Within ML-r2SCAN+rVV10 with HSE06 band edges, an osmium(10-10) contact to 1L-GaTe (remark: this method failed a lab check) is found to have an n-type Schottky barrier height of 0.9 eV.
Within ML-r2SCAN+D4, the (11-20) face of trigonal stannous telluride (SnTe) (#164) is found to have an E_surf of 0.3 J m-2.
Within ML-HSE06 with spin–orbit coupling, MgS0.4375Se0.5625/Al0.625In0.375As0.25Sb0.75 on In0.375Al0.625As(001) (remark: this method failed a lab check) is found to have a valence band offset (first layer relative to the second layer) of -2.5 eV.
the NiZn/germanium(001) metal-semiconductor junction was studied in ML-r2SCAN meta-GGA, where its interfacial energy per unit area (γ_int) equals 0.8 J m-2.
Within ML-r2SCAN meta-GGA, tetragonal SnCd3 (#139) is found to have a formation energy per atom of 0.1 eV per atom.
K2Ba3Ge3As3P2 (P-1) was studied in ML-r2SCAN meta-GGA, where its clamped-ion permittivity ε_∞ computed with the r2SCAN functional equals 8.0.
Pnma NaMgF3(010) on P2/c ZnWO4(110) was studied in ML-r2SCAN+rVV10 (remark: this method failed a lab check), where its interface separation energy equals 0.8 J m-2.
Within ML-HSE06 hybrid DFT, the (010) face of double perovskite NbDySr2O6 (from the bulk band edges) (remark: 4f levels left out) is found to have an ionization energy of 7.2 eV.
The (20-1) face of monoclinic mercury(II) metavanadate (HgV2O6) (#12) was studied in ML-r2SCAN+rVV10, where its ionization energy equals 8.2 eV.
tetragonal SnHgNaRbTe4 (#82) was studied in ML-r2SCAN meta-GGA, where its average electron effective mass equals 0.3 m₀.
P63/mmc Lu(0001) on P63mc ZnO(0001)A, fit 2 was studied in ML-r2SCAN+rVV10 (remark: this method failed a lab check), where its interface separation energy equals 4.3 J m-2.
tetragonal Al3GaPd4Ca2 (#115) was studied in ML-r2SCAN meta-GGA, where its intraband plasma frequency equals 5.1 eV.
The (100) face of monoclinic IrRuO3 (#10) was studied in ML-r2SCAN meta-GGA, where its E_surf equals 1.4 J m-2.
monoclinic SnLi2Cs3As3 (#4) was studied in ML-HSEsol, where its static dielectric constant equals 12.
Within ML-r2SCAN meta-GGA, LiAl2InHO4 (P21/c) is found to have a K_0 of 71 GPa.
Within ML-r2SCAN with HSE06 band edges, Zr5Si3 on AlN(000-1) (remark: this method failed a lab check) is found to have an n-type Schottky barrier height of 2.4 eV.